A fitted model's guesses for real and hypothetical materials (not simulated directly):

* Rb3SbSe4 (space group Pnma, no. 62): ML-r²SCAN r2SCAN-calculated ε_inf 4.09